Machine-learning estimates for possibly hypothetical materials (not first-principles results).

Formula & Space group & System & Method & Remark & Result \\
\hline
OSSr2Te2Zn2 & P-1 & - & ML-r2SCAN+rVV10 & - & mean lattice thermal conductivity with one isotope of each element at 300 K by the Boltzmann equation in r2SCAN 1.97 W/(m K) \\
Fm-3m NaCl(110) on R-3c CaCO3(10-11) & - & - & ML-r2SCAN+rVV10 with HSE06 band edges & - & valence offset (film less substrate) -0.38 eV \\
BiLaO3 & I-42m & - & ML-r2SCAN+rVV10 & - & predicted band gap 2.63 eV \\
Cu2O5Zr & Fdd2 & N atom occupying an O lattice site (NO), growth conditions giving the lowest defect formation energy & ML-r2SCAN with HSE06 band edges & further charges may be stable & formation energy with Fermi level in mid gap 4.04 eV \\
bilayer PtI2 & - & - & ML-r2SCAN+rVV10 & this method failed a lab check & work of separation 0.313 J/m² \\
Ag2AuGa & P4/mmm & (100) slab & ML-r2SCAN & - & surface energy 0.89 J/m² \\
Be0.5Hf0.5O0.91N0.39 on a 4H-SiC substrate & - & - & ML-r2SCAN with hybrid band edges & a learned potential made the glass; this method failed a lab check & electron barrier 0.54 eV \\
Al2N8OsSnSr3 & P-1 & Sr hopping between interstitial positions, ion charge: 2, path: the easiest & ML-HSE06 on a learned potential's paths & - & migration barrier 0.76 eV \\
CH4CsN3 & Pnma & - & ML-r2SCAN+rVV10 & - & hole mass 3.4 m_e \\
Al11Ti4V9 & Cmmm & - & ML-r2SCAN & - & predicted band gap 0.00 eV \\
GaP0.3125As0.6875–AlP0.625As0.375 heterointerface, (001) orientation, at the in-plane lattice constant of GaP0.9375Sb0.0625 & - & - & ML-HSE06 + spin-orbit coupling & this method failed a lab check & electron barrier from the first layer into the second -0.58 eV \\
GdB2 on AlGaN2 (0001) & - & - & ML-r2SCAN with HSE06 band edges & this method failed a lab check; 4f levels left out & electron barrier 0.99 eV \\